Learned estimates of DFT results for real and hypothetical materials:

[ML-r2SCAN] crystalline WIrN2 on amorphous ZrO2 (remark: a learned potential made the glass; this method failed a lab check): effective metal work function = 4.5 eV